Estimated by a model fitted to DFT

- CuAu-type In₀.₅Ga₀.₅As, Ca_Ga–Se_As center, an ordered alloy: surrogate hybrid DFT (HSE06) binding energy Eb (EF = Ev + Eg/2, > 0 is attractive) 0.6 eV
- orthorhombic hafnium oxide (HfO₂) in Pca2₁, #29, Si_Hf–Hfᵢ center: surrogate hybrid DFT (HSE06) (remark: shallow levels aren't counted) ε(-2/-1) − Ev 5.14 eV
- rutile tin dioxide, diffusion of Sn-site Mn via Sn vacancies, singly negative: ML-hybrid DFT (HSE06) migration barrier 3.21 eV
- germanium (Ge), As_Ge–Be_Ge center: surrogate hybrid DFT (HSE06) binding energy Eb (n-type limit, EF = Ec, > 0 is attractive) 0.74 eV